Crystal & Functional & Remark & Result \\
\hline
AlSe in bilayer form & ML-r2SCAN+rVV10 & this method failed a lab check & work of adhesion (W_ad) 0.224 J/m² \\
amorphous In0.61Si0.39O1.7 & ML-r2SCAN+rVV10 & a learned potential made the glass & density 5.11 g/cc \\